In0.25Ga0.75As0.1875P0.8125/GaP on a (001) Si0.75Ge0.25 substrate by ML-HSE06+SOC (remark: this method failed a lab check) → conduction band step from In0.25Ga0.75As0.1875P0.8125 to GaP -0.09 eV
In0.1875Al0.625Ga0.1875P/In0.0625Ga0.9375P on a (001) GaP substrate by ML-HSE06+SOC (remark: this method failed a lab check) → conduction band step from In0.1875Al0.625Ga0.1875P to In0.0625Ga0.9375P 0.41 eV